# Values estimated by a neural network for materials that may not exist (not calculations)

Crystal, Symmetry, Functional, Predicted bandgap energy [eV]
(PO2)8Sb7(AsF6)F42, Immm, ML-HSE06 hybrid DFT, 5.84